Estimates, from a fitted model

Similarly, the ML-estimated mean atomic volume of OsLa6Br10 is 34 Å³. Similarly, the ML-estimated bulk modulus of Fe2GeIr is 194 GPa.